Estimated by a model fitted to DFT

α-Al2O3 (No. 167), Ga–Nb complex (Ga_Al–Nb_Al) by ML-estimated HSE => binding energy (positive if they attract) (Ga_Al(-2) + Nb_Al(-1) → Ga_Al–Nb_Al(-3)) 0.13 eV